Ti2Zn4CrFeO11 (#91) / ML-r²SCANh (remark: without LO-TO splitting) / maximum zone-center phonon frequency (no LO-TO splitting): 732 cm⁻¹
PrNbO4(22-1) [C2/c]/CuBS2(101) [I-42d] / ML-r²SCAN+rVV10 (remark: this method failed a lab check) / work of separation W_sep: 1.07 J m-2
InAs/In0.1875Al0.125Ga0.6875Sb on GaSb(001) / ML-HSE06 + spin-orbit coupling (remark: this method failed a lab check) / valence band discontinuity ΔEv (positive if higher in InAs): -0.60 eV
Ag, dilute V impurity / ML-DFT-r2SCAN / impurity solution energy relative to its pure element: 1.01 eV
ZrGe(110) [Pnma]/CaH2(100) [Pnma] / ML-r²SCAN+rVV10 (remark: this method failed a lab check) / work of separation W_sep: 1.34 J m-2
NiMnSe3 (#2) / ML-DFT-r2SCAN / shear modulus: 23.0 GPa
Bi4Sb2PdAuO14 (#114) / ML-DFT-r2SCAN (remark: without LO-TO splitting) / maximum zone-center phonon frequency (no LO-TO splitting): 720 cm⁻¹
Fe3N3H2 (#8) / ML-DFT-r2SCAN (remark: without LO-TO splitting) / maximum zone-center phonon frequency (no LO-TO splitting): 2655 cm⁻¹
Ca2Ge(011) [Pnma]/Sr2GeSe4(100) [Ama2] / ML-r²SCAN+rVV10 with HSE06 band edges / valence band discontinuity ΔEv (positive if higher in Ca2Ge): 2.34 eV
CuNiFeS4 (#12) / ML-r²SCAN+rVV10 / bare plasma frequency ωpl: 2.02 eV
Sc5Ta2C8(11-2) slab (#12) / ML-DFT-r2SCAN / γ_surf: 1.48 J m-2
β-Ga0.5Al1.5O3/β-Al0.5In0.25Ga1.25O3 interface (substrate: β-AlGaO3(010)) / an ML model of a dielectric-dependent hybrid + spin-orbit coupling (remark: this method failed a lab check) / valence band discontinuity ΔEv (positive if higher in β-Al1.5Ga0.5O3): -0.29 eV
SrCaS2 (#129) / ML-r²SCAN+rVV10 / effective mass of electrons: 0.44 m0
Ba24Sr11ZrO36 (#47) / ML-DFT-r2SCAN / shear modulus: 42.1 GPa
Mg2MnSnO6 (R3) / ML-DFT-HSE06 / optical dielectric constant: 4.56
Ce4Al18Co3Ni3 (#11), neutral Co vacancy, under cobalt-rich conditions / ML-DFT-r2SCAN / formation enthalpy: 1.97 eV